Approximate values from a learned model for real and hypothetical materials (not simulated directly):

ML-r2SCAN meta-GGA gives Sc5Ti4Ag [P4/mmm, #123] a min. plasma freq. of 1.23 eV. ML-r²SCAN+rVV10 predicts that Y9Sb5O5 [P3m1, #156] has a min. plasma freq. of 0.65 eV. ML-r2SCAN meta-GGA predicts that Ta4Pt5Zn [P4/mmm, #123] has a min. plasma freq. of 4.18 eV. ML-r2SCAN meta-GGA predicts that La4PtB [Cmc2_1, #36] has a min. plasma freq. of 1.72 eV. ML-r2SCAN meta-GGA gives CaZr12Te4Ru4 [P-1, #2] a min. plasma freq. of 1.42 eV. ML-r2SCAN meta-GGA predicts that Ca4RhAu [P2_1/c, #14] has a min. plasma freq. of 2.25 eV. ML-r2SCAN meta-GGA predicts that SmY2Ni9 [R-3m, #166] has a min. plasma freq. of 2.48 eV. ML-r2SCAN meta-GGA predicts that Ag3Sn2 [R-3c, #167] has a min. plasma freq. of 5.11 eV. ML-r2SCAN meta-GGA gives Hf6VBi2 [P-62m] a min. plasma freq. of 1.55 eV. ML-r2SCAN meta-GGA predicts that Sr2Mg3PtP4 [P-4m2, #115] has a min. plasma freq. of 0.39 eV. ML-r²SCAN+rVV10 gives La4AgCl5 [C2/m] a min. plasma freq. of 0.87 eV. ML-r2SCAN meta-GGA predicts that Hf14Mn21Ni3Ge8Ru2 [R-3m, #166] has a min. plasma freq. of 1.15 eV. ML-r2SCAN meta-GGA predicts that RhPd2Al3 [P4/mmm, #123] has a min. plasma freq. of 5.67 eV. ML-r2SCAN meta-GGA predicts that Cu6Zn3Ga [P2_1/m, #11] has a min. plasma freq. of 7.64 eV. ML-r2SCAN meta-GGA predicts that Hf9Al6Zn8Ag6 [P2/m, #10] has a min. plasma freq. of 1.88 eV. ML-r²SCAN+rVV10 predicts that Pr2Cd3Sb4 [P3m1, #156] has a min. plasma freq. of 0.45 eV. ML-r2SCAN meta-GGA gives Zr4MgCu2Au [R-3m] a min. plasma freq. of 2.65 eV. ML-r2SCAN meta-GGA gives SrCu2Ag2Ge2 [R-3m, #166] a min. plasma freq. of 3.40 eV. ML-r2SCAN meta-GGA predicts that YLa3Ru [Pmmm, #47] has a min. plasma freq. of 2.42 eV. ML-r2SCAN meta-GGA gives Ta3WSiB4 [Pmmn, #59] a min. plasma freq. of 4.03 eV. ML-r2SCAN meta-GGA gives BiPd2In4 [C2/m, #12] a min. plasma freq. of 4.00 eV. ML-r2SCAN meta-GGA predicts that Ti2Fe17 [P6_3/mmc, #194] has a min. plasma freq. of 3.10 eV. ML-r2SCAN meta-GGA gives ScTi16Ga3Pt4 [P4/mmm, #123] a min. plasma freq. of 1.55 eV. ML-r2SCAN meta-GGA predicts that Y4Pt2Co5 [P2/m] has a min. plasma freq. of 2.14 eV. ML-r²SCAN+rVV10 predicts that Sr2ScP2 [Ibam, #72] has a min. plasma freq. of 1.04 eV. ML-r2SCAN meta-GGA predicts that Ti8C2N [C2, #5] has a min. plasma freq. of 1.51 eV. ML-r2SCAN meta-GGA gives MgCr2Sb2 [I4/mmm, #139] a min. plasma freq. of 2.33 eV. ML-r2SCAN meta-GGA gives TiZnGa2 [Cmcm, #63] a min. plasma freq. of 3.66 eV. ML-r2SCAN meta-GGA gives NbNiGaZn [P4mm, #99] a min. plasma freq. of 4.03 eV. ML-r2SCAN meta-GGA gives Ag2Bi2Ga3 [C2/m, #12] a min. plasma freq. of 4.33 eV. ML-r2SCAN meta-GGA predicts that Ti2Zn5 [P4/mbm] has a min. plasma freq. of 2.36 eV. ML-r2SCAN meta-GGA predicts that CaPd7Te2 [I4/mmm, #139] has a min. plasma freq. of 3.62 eV.